RhS (Fm-3m); ML-r2SCAN; Young's modulus E 147 GPa
C₁₄Sc₉V₆ (C2/m); ML-r2SCAN; worst-axis ρ_0λ 51 ×10⁻¹⁶ Ω m²
Pd₃Ta₂ (P4/m); ML-r2SCAN; interband part of Im ε(ω) at a photon energy of 5 eV 12.4
MoO₈Sb₂ (C2/m); ML-r2SCAN+rVV10; pressure coefficient of the band gap dE_g/dP 31 meV/GPa